Estimates, from a fitted model

Table. ML-estimated bandgap [electronvolts].
Al0.82Ga0.18N | 5.37
PbMn0.58Ti0.42O3 | 2.50
Y0.01Er0.99Ni0.96Sb | 0.16
CdTe4Ag2Si | 1.43
Zn6Cd2FeN6 | 1.43
GePSe [Pnna] | 1.91
BeSnP2 | 1.63
GaSb0.61P0.39 | 1.17
Nd2CdAg2Se4S | 1.68
Fe0.75Bi0.25AlO3 | 2.38
AlAs0.1Sb0.9 [F-43m] | 1.60
Au4Se4Br3Cl | 1.70
Sr2Si5N8 | 4.28
SiAsSe3 | 1.72
LuBiO4 | 2.34
Sc0.9In0.1N | 1.58
NaSnPS4 [Pnnm] | 2.49
CsGdBaTe3 | 2.38
Ba4SnAs2SeS10 | 1.98
Ba2CaSb2 | 1.30
Cs0.6ZrTl1.4PbS4 | 1.61
ZnAlS4In | 3.46
Y7O5F11 | 7.78
GdYW2O9 | 4.23
K2Rb2TiSe4 [P42/mcm] | 2.37
CuZn2GaAu0.12Se3.88 | 1.70
O15Pb9Sb4 | 2.58
ZnAg2GeSe2O2 | 1.90
Rb4BiP3Se7 | 1.54
Hg0.92Mg0.08ZnTe2 | 0.84
Mg0.02Zn0.98SnGaN3 | 1.94
Mn0.4Zn0.6S | 3.22